Q: What does ML-r2SCAN with HSE06's shift give for amorphous Ge8Ga4Te88 (remark: a learned potential made the glass; this method failed a lab check)?
A: The estimated Tauc gap is 0.6 eV.

Task: estimate the ML-r2SCAN with HSE06's shift result for amorphous Si47Fe37Ta16 oxide (remark: a learned potential made the glass; this method failed a lab check).
Answer: estimated Tauc gap 4.6 eV

Task: estimate the ML-r2SCAN with HSE06's shift result for amorphous Ta41Hf39Ti20 oxide (remark: a learned potential made the glass; this method failed a lab check).
Answer: estimated Tauc gap 4.4 eV

Task: estimate the ML-r2SCAN with HSE06's shift result for melt-quenched amorphous silicon aluminum lanthanum oxynitride (Al/(Si+Al+La) = 0.35, La/(Si+Al+La) = 0.29, N/(N+O) = 0.22) (remark: a learned potential made the glass; this method failed a lab check).
Answer: estimated Tauc gap 4.8 eV

Q: What does ML-r2SCAN with HSE06's shift give for melt-quenched amorphous Si$_{0.71}$Y$_{0.18}$Al$_{0.11}$O$_{1.86}$ (remark: a learned potential made the glass; this method failed a lab check)?
A: The estimated Tauc gap is 6.6 eV.

Q: What does ML-r2SCAN with HSE06's shift give for amorphous Te18Se82 (remark: a learned potential made the glass; this method failed a lab check)?
A: The estimated Tauc gap is 1.1 eV.

Task: estimate the ML-r2SCAN with HSE06's shift result for melt-quenched amorphous Zr$_{0.76}$Ba$_{0.24}$O$_{1.76}$ (remark: a learned potential made the glass; this method failed a lab check).
Answer: estimated Tauc gap 5.2 eV

Q: What does ML-r2SCAN with HSE06's shift give for melt-quenched amorphous yttrium zinc oxynitride (Zn/(Y+Zn) = 0.35, N/(N+O) = 0.42) (remark: a learned potential made the glass; this method failed a lab check)?
A: The estimated Tauc gap is 2.9 eV.

Task: estimate the ML-r2SCAN with HSE06's shift result for melt-quenched amorphous Zr$_{0.8}$Si$_{0.2}$O$_{x}$ (remark: a learned potential made the glass; this method failed a lab check).
Answer: estimated Tauc gap 5.2 eV

Task: estimate the ML-r2SCAN with HSE06's shift result for amorphous Bi94B6 oxide (remark: a learned potential made the glass; this method failed a lab check).
Answer: estimated Tauc gap 3.0 eV

Q: What does ML-r2SCAN with HSE06's shift give for melt-quenched amorphous Al$_{0.47}$Ti$_{0.34}$Hf$_{0.19}$O$_{1.77}$ (remark: a learned potential made the glass; this method failed a lab check)?
A: The estimated Tauc gap is 4.3 eV.

Q: What does ML-r2SCAN with HSE06's shift give for amorphous Si59Y35Al6 oxide (remark: a learned potential made the glass; this method failed a lab check)?
A: The estimated Tauc gap is 6.5 eV.

Q: What does ML-r2SCAN with HSE06's shift give for melt-quenched amorphous Si$_{0.37}$P$_{0.35}$Hf$_{0.28}$O$_{2.17}$ (remark: a learned potential made the glass; this method failed a lab check)?
A: The estimated Tauc gap is 6.5 eV.

Q: What does ML-r2SCAN with HSE06's shift give for melt-quenched amorphous Te$_{0.62}$Sb$_{0.38}$ (remark: a learned potential made the glass; this method failed a lab check)?
A: The estimated Tauc gap is 0.6 eV.

Q: What does ML-r2SCAN with HSE06's shift give for melt-quenched amorphous As$_{0.63}$Ta$_{0.21}$Te$_{0.16}$ (remark: a learned potential made the glass; this method failed a lab check)?
A: The estimated Tauc gap is 1.3 eV.

Q: What does ML-r2SCAN with HSE06's shift give for melt-quenched amorphous Ta$_{0.66}$B$_{0.24}$Al$_{0.1}$O$_{2.16}$ (remark: a learned potential made the glass; this method failed a lab check)?
A: The estimated Tauc gap is 4.8 eV.

Q: What does ML-r2SCAN with HSE06's shift give for amorphous Al55Si45 oxynitride with 18% N (remark: a learned potential made the glass; this method failed a lab check)?
A: The estimated Tauc gap is 5.6 eV.

Task: estimate the ML-r2SCAN with HSE06's shift result for amorphous Ga64Zr36 oxynitride with 50% N (remark: a learned potential made the glass; this method failed a lab check).
Answer: estimated Tauc gap 3.1 eV

Q: What does ML-r2SCAN with HSE06's shift give for melt-quenched amorphous Sn$_{0.61}$Zr$_{0.29}$Te$_{0.1}$O$_{x}$ (remark: a learned potential made the glass; this method failed a lab check)?
A: The estimated Tauc gap is 3.4 eV.

Task: estimate the ML-r2SCAN with HSE06's shift result for melt-quenched amorphous Se$_{0.4}$P$_{0.28}$Sb$_{0.17}$In$_{0.15}$ (remark: a learned potential made the glass; this method failed a lab check).
Answer: estimated Tauc gap 1.2 eV

Task: estimate the ML-r2SCAN with HSE06's shift result for melt-quenched amorphous B$_{0.95}$Ti$_{0.05}$O$_{1.52}$ (remark: a learned potential made the glass; this method failed a lab check).
Answer: estimated Tauc gap 5.5 eV

Q: What does ML-r2SCAN with HSE06's shift give for melt-quenched amorphous boron aluminum oxynitride (Al/(B+Al) = 0.17, N/(N+O) = 0.17) (remark: a learned potential made the glass; this method failed a lab check)?
A: The estimated Tauc gap is 5.9 eV.

Q: What does ML-r2SCAN with HSE06's shift give for amorphous Ga26Te41P33 (remark: a learned potential made the glass; this method failed a lab check)?
A: The estimated Tauc gap is 0.9 eV.

Q: What does ML-r2SCAN with HSE06's shift give for melt-quenched amorphous Se$_{0.35}$Sb$_{0.32}$Te$_{0.17}$Ge$_{0.16}$ (remark: a learned potential made the glass; this method failed a lab check)?
A: The estimated Tauc gap is 0.8 eV.

Q: What does ML-r2SCAN with HSE06's shift give for amorphous C45Ti30W25 oxide (remark: a learned potential made the glass; this method failed a lab check)?
A: The estimated Tauc gap is 4.1 eV.

Task: estimate the ML-r2SCAN with HSE06's shift result for melt-quenched amorphous Ge$_{0.52}$Te$_{0.36}$Se$_{0.12}$ (remark: a learned potential made the glass; this method failed a lab check).
Answer: estimated Tauc gap 0.4 eV

Task: estimate the ML-r2SCAN with HSE06's shift result for melt-quenched amorphous Ge$_{0.57}$Hf$_{0.24}$Se$_{0.19}$ (remark: a learned potential made the glass; this method failed a lab check).
Answer: estimated Tauc gap 1.3 eV

Task: estimate the ML-r2SCAN with HSE06's shift result for melt-quenched amorphous Si$_{0.36}$Ge$_{0.3}$Sb$_{0.22}$S$_{0.12}$ (remark: a learned potential made the glass; this method failed a lab check).
Answer: estimated Tauc gap 0.5 eV

Q: What does ML-r2SCAN with HSE06's shift give for amorphous Ta57Hf28Ba15 oxide (remark: a learned potential made the glass; this method failed a lab check)?
A: The estimated Tauc gap is 4.9 eV.

Q: What does ML-r2SCAN with HSE06's shift give for melt-quenched amorphous Y$_{0.42}$Hf$_{0.42}$Al$_{0.16}$O$_{1.71}$ (remark: a learned potential made the glass; this method failed a lab check)?
A: The estimated Tauc gap is 5.6 eV.

Q: What does ML-r2SCAN with HSE06's shift give for amorphous La64Zr32Sc4 oxide (remark: a learned potential made the glass; this method failed a lab check)?
A: The estimated Tauc gap is 5.2 eV.

Task: estimate the ML-r2SCAN with HSE06's shift result for melt-quenched amorphous aluminum zirconium boron oxynitride (Zr/(Al+Zr+B) = 0.17, B/(Al+Zr+B) = 0.06, N/(N+O) = 0.08) (remark: a learned potential made the glass; this method failed a lab check).
Answer: estimated Tauc gap 5.0 eV